Surrogate-model predictions

We ran estimated HSE06 on the La_Hf-Se_O complex in HfZrO4 [Pc] (an ordered alloy) and found that its complex binding energy, La_Hf(-1) + Se_O(+2) → La_Hf–Se_O(+1) is 0.74 eV.
When Br(i) in charge state -1 in SnO2 [P42/mnm] (rutile) is calculated with ML-r2SCAN, the migration energy is 0.49 eV.